Surrogate-model predictions

Q: What does ML-r2SCAN give for indium migration by the vacancy mechanism in ZrN in Fm-3m (rock-salt, on N's site, paired with a vacancy of N)?
A: The migration barrier is 4.2 eV.

Q: What does estimated HSE06 give for the F_N-Sn_Ga complex in wurtzite GaN (remark: shallow levels aren't counted)?
A: The +3/+1 thermodynamic level (from VBM) is 1.44 eV.

Q: What does ML-r2SCAN give for Ge atom at an interstitial site [+4] in rutile SnO2?
A: The migration barrier is 0.51 eV.

Task: estimate the estimated HSE06 result for interstitial F with an extra O atom between lattice sites as its nearest neighbour in bixbyite In2O3 in Ia-3 (remark: shallow levels aren't counted).
Answer: 0/-1 level, VBM-referenced 1.52 eV

Task: estimate the surrogate HSE06 result for substitutional Sc on the Al site adjacent to interstitial Be in α-Al2O3.
Answer: binding energy in the neutral charge state 0.79 eV

Q: What does surrogate HSE06 give for Sb on Si's site next to interstitial Mn in silicon?
A: The reaction energy gain for Sb_Si(+1) + Mn_i(+1) → Sb_Si–Mn_i(+2) is -0.22 eV.

Task: estimate the ML-HSE06 result for a nearest-neighbor pair of substitutional titanium on the gallium sublattice and substitutional magnesium on the gallium sublattice in zinc-blende GaAs (remark: shallow levels aren't counted).
Answer: transition level above valence band (0/-1) 0.98 eV

Q: What does ML-predicted HSE06 give for the Au_Si-N_Ge pair in zinc-blende SiGe (an ordered alloy) (remark: shallow levels aren't counted)?
A: The ε(0/-1) − E_V is 0.44 eV.

Task: estimate the estimated hybrid DFT (HSE06) result for interstitial vanadium diffusion in scandia (Sc$_{2}$O$_{3}$) in Ia-3 (bixbyite, doubly positive).
Answer: migration barrier 2.35 eV

Task: estimate the surrogate HSE06 result for Se on N moving with a neighbouring V_N with charge 0 in cubic BN.
Answer: hopping barrier for long-range diffusion 7.91 eV

Task: estimate the ML-estimated HSE06 result for the nearest-neighbour pair of the W_In substitutional defect and Mn at an interstitial site in crystalline InGaZnO4, with Ga and Zn ordered in rows (remark: shallow levels aren't counted).
Answer: ε(+3/+2) − E_V 2.02 eV

Task: estimate the ML-predicted HSE06 result for a vacancy of O next to interstitial N in monoclinic ZrO2 in P21/c (remark: shallow levels aren't counted).
Answer: thermodynamic charge transition level (+1/0) from the valence band 2.94 eV

Task: estimate the ML-HSE06 result for a complex of the O_i defect and Ca on the Si sublattice at nearest-neighbour separation in α-quartz SiO2.
Answer: association energy for Ca_Si(-2) + O_i(-2) → Ca_Si–O_i(-4) -1.89 eV

Q: What does ML-estimated HSE06 give for a pair made of vanadium in an interstitial position and arsenic substituting for nitrogen in aluminum nitride AlN?
A: The binding energy (positive = bound) for As_N^{0} + vanadium_i^{-1} -> (As_N-vanadium_i)^{-1} is 0.79 eV.

Q: What does surrogate HSE06 give for Ni at an interstitial site directly beside the Nb_Ge substitutional defect in quartz-type GeO2?
A: The binding energy associated with Nb_Ge(0) + Ni_i(0) + e⁻ → Nb_Ge–Ni_i(-1) is 0.44 eV.

Task: estimate the ML-estimated HSE06 result for a complex of substitutional Cl on the O site and a single C atom replacing O at nearest-neighbour separation in wurtzite ZnO in P63mc (remark: shallow levels aren't counted).
Answer: position of the +3/+1 level above the VBM 0.36 eV

Q: What does estimated HSE06 give for a carbon atom occupying an arsenic site paired with fluorine on the arsenic site in cubic AlAs (remark: shallow levels aren't counted)?
A: The 0/-1 thermodynamic level (from VBM) is 1.34 eV.

Q: What does ML-HSE06 give for the nearest-neighbour pair of one P atom in place of a host S atom and Ni at a site normally held by W in 2H-WS2?
A: The reaction energy gain for Ni_W(0) + P_S(-1) → Ni_W–P_S(-1) is 0.38 eV.

Task: estimate the ML-predicted HSE06 result for N on O's site next to N on O's site in polar orthorhombic HfO2 (remark: shallow levels aren't counted).
Answer: ε(+1/-2) − E_V 2.72 eV

Q: What does estimated HSE06 give for Au on Si's site next to vanadium (V, which isn't a vacancy) on Si's site in 4H-SiC in P63mc (remark: shallow levels aren't counted)?
A: The transition level above valence band (-1/-2) is 1.95 eV.

Q: What does ML-predicted HSE06 give for the nearest-neighbour configuration of a single Si atom replacing N and a single Sn atom replacing Si in β-Si3N4?
A: The binding energy of the +3 complex is 3.05 eV.

Task: estimate the ML-predicted r2SCAN result for Pt(i)(+2) in LiTaO3 (rhombohedral).
Answer: migration energy 2.18 eV

Task: estimate the ML-HSE06 result for the Be_Hf-V_Zr complex in HfZrO4 in Pc (an ordered alloy) (remark: shallow levels aren't counted).
Answer: -4/-6 level relative to the VBM 2.44 eV

Task: estimate the estimated HSE06 result for a nearest-neighbor pair of F on the S site and substitutional Be on the Zn sublattice in zinc-blende ZnS in F-43m.
Answer: binding energy (positive if they attract) (Be_Zn(0) + F_S(-1) → Be_Zn–F_S(-1)) 0.36 eV

Q: What does ML-estimated HSE06 give for a H interstitial beside Sr on the Mg site in MgO in Fm-3m?
A: The binding energy (positive if they attract) (Sr_Mg(0) + H_i(-1) → Sr_Mg–H_i(-1)) is 0.33 eV.

Task: estimate the ML-HSE06 result for Cd on Ga's site next to interstitial O in β-Ga2O3.
Answer: charge-conserving binding energy for Cd_Ga(0) + O_i(+1) → Cd_Ga–O_i(+1) 0.54 eV

Q: What does ML-predicted HSE06 give for a complex of Fe in place of one Y atom and a H interstitial in bixbyite Y2O3 (remark: shallow levels aren't counted)?
A: The +2/+1 ionization level above the VBM is 0.78 eV.

Task: estimate the ML-predicted r2SCAN result for Ag interstitial, q = 0 in C (diamond-cubic).
Answer: migration barrier 1.86 eV

Task: estimate the surrogate HSE06 result for interstitial K beside Mo replacing a Sr atom in tetragonal SrTiO3.
Answer: binding energy (positive if they attract) (Mo_Sr(-1) + K_i(+1) → Mo_Sr–K_i(0)) 0.34 eV

Q: What does estimated HSE06 give for the La_Si substitutional defect paired with a single Na atom replacing Zr at nearest-neighbour distance in zircon (ZrSiO4) (remark: shallow levels aren't counted)?
A: The (-2/-3) level measured from the valence band maximum is 2.4 eV.

Q: What does ML-predicted HSE06 give for Fe on Si's site next to interstitial Fe in HfSiO4 in I41/amd (remark: shallow levels aren't counted)?
A: The transition level for +3/+2 relative to the VBM is 0.77 eV.

Q: What does ML-predicted HSE06 give for C substituting for O next to a Re atom occupying a Ti site in anatase (TiO2)?
A: The binding energy for C_O(+4) + Re_Ti(+1) → C_O–Re_Ti(+5) is 0 eV.